{"compound": "Ra3Zn3As2Se11", "space_group": "P-3m1", "method": "ML-r2SCAN+rVV10", "hole mass [m_e]": 0.9}
{"compound": "orthorhombic RbK2MgCl5", "space_group": "Immm", "method": "ML-r2SCAN+rVV10", "hole mass [m_e]": 2.8}